Machine-learning estimates for materials that may not exist

We ran ML-r²SCAN+rVV10 on Cr (110)/S-terminated 211 MAX-structured Ti2SC (0001) (remark: this method failed a lab check) and found that its work of separation is 3.01 J/m².
We ran ML-r²SCAN+rVV10 on Au (001)/CrB-structured NbB (111) (remark: this method failed a lab check) and found that its work of separation is 3.09 J/m².
When K (110)/C (0001) (graphite type) is calculated with ML-r²SCAN+rVV10 (remark: this method failed a lab check), the work of separation is 0.51 J/m².
We ran ML-r²SCAN+rVV10 on Ni(001) on Ti-ended TiB2(0001) (aluminium diboride structure) (remark: this method failed a lab check) and found that its work of separation is 5.72 J/m².
We ran ML-r²SCAN+rVV10 on In (101)/Al-terminated 211 MAX-structured Ti2AlC (0001) (remark: this method failed a lab check) and found that its work of separation is 1.49 J/m².
When Os (0001)/α-MoB-structured WB (110) is calculated with ML-r²SCAN+rVV10 (remark: this method failed a lab check), the work of separation is 4.79 J/m².
We ran ML-r²SCAN+rVV10 on RuAl (110)/FeSi-structured RhSi (110) (remark: this method failed a lab check) and found that its work of separation is 3.63 J/m².
We ran ML-r²SCAN+rVV10 on Pt(001) on Mo-ended Mo3Si(001) (A15 structure) (remark: this method failed a lab check) and found that its work of separation is 4.98 J/m².
When Pb (001)/rutile-structured ZnF2 (110) is calculated with ML-r²SCAN+rVV10 (remark: this method failed a lab check), the work of separation is 0.42 J/m².
When Fe(110) on Ta-ended Ta2N(0001) (ε-Fe2N structure) is calculated with ML-r²SCAN+rVV10 (remark: this method failed a lab check), the work of separation is 5.54 J/m².
We ran ML-r²SCAN+rVV10 on Pd (001)/zircon-structured YVO4 (100) (remark: this method failed a lab check) and found that its work of separation is 0.95 J/m².
We ran ML-r²SCAN+rVV10 on Sn(100) on La-ended La2SiO5(010) (X1 oxyorthosilicate structure) (remark: this method failed a lab check) and found that its work of separation is 0.60 J/m².
We ran ML-r²SCAN+rVV10 on Nb (110)/Si-terminated X1 oxyorthosilicate-structured La2SiO5 (010) (remark: this method failed a lab check) and found that its work of separation is 1.36 J/m².
When Rh (001)/TaN (10−10) (tungsten carbide type) is calculated with ML-r²SCAN+rVV10 (remark: this method failed a lab check), the work of separation is 3.29 J/m².
When V(110) on MoO2(100) (tugarinovite structure) is calculated with ML-r²SCAN+rVV10 (remark: this method failed a lab check), the work of separation is 3.75 J/m².
When CuZn (110)/ruthenium diboride-structured OsB2 (210) is calculated with ML-r²SCAN+rVV10 (remark: this method failed a lab check), the work of separation is 2.84 J/m².
When Ce(111) on Ti-ended Ti5Si3(0001) (Mn5Si3 structure) is calculated with ML-r²SCAN+rVV10 (remark: this method failed a lab check), the work of separation is 2.77 J/m².
When Pb (111)/Ti-terminated aluminium diboride-structured TiB2 (0001) is calculated with ML-r²SCAN+rVV10 (remark: this method failed a lab check), the work of separation is 2.86 J/m².
When Au (001)/B-type pentoxide-structured Ta2O5 (110) is calculated with ML-r²SCAN+rVV10 (remark: this method failed a lab check), the work of separation is 0.78 J/m².
We ran ML-r²SCAN+rVV10 on Ta (110)/Ti-terminated 211 MAX-structured Ti2AlN (0001) (remark: this method failed a lab check) and found that its work of separation is 5.19 J/m².
We ran ML-r²SCAN+rVV10 on Ir (001)/CuAl2-structured Mo2B (101) (remark: this method failed a lab check) and found that its work of separation is 5.75 J/m².
We ran ML-r²SCAN+rVV10 on Nb (110)/orthorhombic perovskite-structured LaGaO3 (010) (remark: this method failed a lab check) and found that its work of separation is 3.21 J/m².
When NiAl (110)/wolframite-structured InTaO4 (010) is calculated with ML-r²SCAN+rVV10 (remark: this method failed a lab check), the work of separation is 1.49 J/m².
We ran ML-r²SCAN+rVV10 on Bi (0001)/SiO2 (001) (α-cristobalite type) (remark: this method failed a lab check) and found that its work of separation is 0.75 J/m².
When Ta (110)/scheelite-structured LiYF4 (112) is calculated with ML-r²SCAN+rVV10 (remark: this method failed a lab check), the work of separation is 0.77 J/m².
We ran ML-r²SCAN+rVV10 on Au (111)/rock salt-structured ZrN (110) (remark: this method failed a lab check) and found that its work of separation is 2.70 J/m².
When Ag (111)/scheelite-structured CaMoO4 (001) is calculated with ML-r²SCAN+rVV10 (remark: this method failed a lab check), the work of separation is 0.48 J/m².
We ran ML-r²SCAN+rVV10 on La (111)/CrB-structured VB (111) (remark: this method failed a lab check) and found that its work of separation is 3.12 J/m².
We ran ML-r²SCAN+rVV10 on Ru (0001)/MnP-structured NiGe (111) (remark: this method failed a lab check) and found that its work of separation is 3.73 J/m².
We ran ML-r²SCAN+rVV10 on Ag (111)/tungsten carbide-structured MoC (10−10) (remark: this method failed a lab check) and found that its work of separation is 2.39 J/m².
We ran ML-r²SCAN+rVV10 on Pt (111)/Mo-terminated A15-structured Mo3Si (001) (remark: this method failed a lab check) and found that its work of separation is 4.63 J/m².
When Cr(110) on PtCoO2(01−12) (delafossite structure) is calculated with ML-r²SCAN+rVV10 (remark: this method failed a lab check), the work of separation is 3.60 J/m².